Q: What does ML-r2SCAN meta-GGA give for Ba at infinite dilution in bcc Mg?
A: The heat of solution from its element is 1.41 eV.